crystal	method	remark	ρ [g/cc]
amorphous Ba71Al24Hf5 oxide	ML-r²SCAN+rVV10	a learned potential made the glass	5.30
boron silicon oxide glass (B0.84Si0.16O1.58)	ML-r²SCAN+rVV10	a learned potential made the glass	2.05
Se-Ge-Sn glass (15 at.% Ge and 9 at.% Sn, balance Se)	ML-r²SCAN+rVV10	a learned potential made the glass	4.39
Fe-Ta-Si glass (9 at.% Ta and 5 at.% Si, balance Fe)	ML-DFT (r2SCAN)	a learned potential made the glass	8.73
amorphous Hf51Pb49 oxide	ML-r²SCAN+rVV10	a learned potential made the glass	8.77
Ga/B-doped In2O3 glass (12 cation % Ga and 10 cation % B)	ML-r²SCAN+rVV10	a learned potential made the glass	6.41
W-B-Ti glass (14 at.% B and 9 at.% Ti, balance W)	ML-DFT (r2SCAN)	a learned potential made the glass	16.23
tin hafnium silicon tantalum oxide glass (Hf/(Sn+Hf+Si+Ta) = 0.19, Si/(Sn+Hf+Si+Ta) = 0.19, Ta/(Sn+Hf+Si+Ta) = 0.14)	ML-r²SCAN+rVV10	a learned potential made the glass	6.45
Zr-Y-Al glass (30 at.% Y and 6 at.% Al, balance Zr)	ML-DFT (r2SCAN)	a learned potential made the glass	5.64
Ba-Nb glass (37 at.% Nb, balance Ba)	ML-r²SCAN+rVV10	a learned potential made the glass	4.89
Ni-Ti glass (46 at.% Ti, balance Ni)	ML-DFT (r2SCAN)	a learned potential made the glass	6.73
amorphous Sc62Ta33Co5	ML-DFT (r2SCAN)	a learned potential made the glass	7.14
amorphous Fe65Nb19Ge16	ML-DFT (r2SCAN)	a learned potential made the glass	7.96
Se-Te-Ge-Sb glass (28 at.% Te, 10 at.% Ge and 7 at.% Sb, balance Se)	ML-r²SCAN+rVV10	a learned potential made the glass	4.89
amorphous Al38Si37Ca25 oxynitride with 50% N	ML-r²SCAN+rVV10	a learned potential made the glass	2.96
AlSiON glass (21.1 at.% Al, 19.5 at.% Si, 36.8 at.% O and 22.6 at.% N)	ML-r²SCAN+rVV10	a learned potential made the glass	2.94
Al-Se-S glass (29 at.% Se and 18 at.% S, balance Al)	ML-r²SCAN+rVV10	a learned potential made the glass	3.17
amorphous Si41Sn20Te39	ML-r²SCAN+rVV10	a learned potential made the glass	4.72
amorphous Ni55Si45	ML-DFT (r2SCAN)	a learned potential made the glass	6.47
amorphous N72B19Ni9	ML-DFT (r2SCAN)	a learned potential made the glass	3.31
Zr-Ge-O glass (cation ratio Zr:Ge = 58:42)	ML-r²SCAN+rVV10	a learned potential made the glass	4.95
gallium indium tin zinc oxide glass (In/(Ga+In+Sn+Zn) = 0.24, Sn/(Ga+In+Sn+Zn) = 0.11, Zn/(Ga+In+Sn+Zn) = 0.1)	ML-r²SCAN+rVV10	a learned potential made the glass	5.91
Se-Ge-Te glass (38 at.% Ge and 23 at.% Te, balance Se)	ML-r²SCAN+rVV10	a learned potential made the glass	4.78
HfAlSiON glass (30.6 at.% Hf, 4.1 at.% Al, 2.6 at.% Si, 43.3 at.% O and 19.4 at.% N)	ML-r²SCAN+rVV10	a learned potential made the glass	8.90